Calculated results with some random noise added

Task: estimate the approximate HSE06 result for a complex of Ba substituting for Hf and a Ta atom occupying a Hf site in baddeleyite-type HfO2 (remark: the host may rearrange around Ba_Hf(0)).
Answer: binding energy (positive if they attract) (between neutral defects) 3.54 eV